largely disordered Zr3Si/a-ZrO2, interfacial oxygen 4.5 nm⁻² was studied in ML-r²SCAN (remark: a learned potential made the glass; this method failed a lab check), where its EWF equals 3.6 eV.
crystalline CdW/a-HfO2 was studied in ML-r²SCAN (remark: a learned potential made the glass; this method failed a lab check), where its EWF equals 3.8 eV.
crystalline WAlC2/a-ZrO2 was studied in ML-r²SCAN (remark: a learned potential made the glass; this method failed a lab check), where its EWF equals 4.3 eV.
largely disordered LaW on amorphous HfO2 with 7 O/nm² between them was studied in ML-r²SCAN (remark: a learned potential made the glass; this method failed a lab check), where its EWF equals 3.3 eV.
Mo3Ir/a-HfSiO4 was studied in ML-r²SCAN (remark: a learned potential made the glass; this method failed a lab check), where its EWF equals 4.3 eV.
crystalline WTaN2/a-ZrO2 was studied in ML-r²SCAN (remark: a learned potential made the glass; this method failed a lab check), where its EWF equals 4.4 eV.
Within ML-r²SCAN, Sn3Hf/a-SiO2 (remark: a learned potential made the glass; this method failed a lab check) is found to have an EWF of 4.3 eV.
Au3Lu/a-SiO2 was studied in ML-r²SCAN (remark: a learned potential made the glass; this method failed a lab check), where its EWF equals 4.1 eV.
Within ML-r²SCAN, Mo3Si/a-Al2O3 (remark: a learned potential made the glass; this method failed a lab check) is found to have an EWF of 4.0 eV.
crystalline Ir3Cu/a-HfO2, interfacial oxygen 4.5 nm⁻² was studied in ML-r²SCAN (remark: a learned potential made the glass; this method failed a lab check), where its EWF equals 5.6 eV.
crystalline Ga3Cu/a-HfO2 was studied in ML-r²SCAN (remark: a learned potential made the glass; this method failed a lab check), where its EWF equals 4.0 eV.
Within ML-r²SCAN, Pt3Cu/a-SiO2 (remark: a learned potential made the glass; this method failed a lab check) is found to have an EWF of 4.9 eV.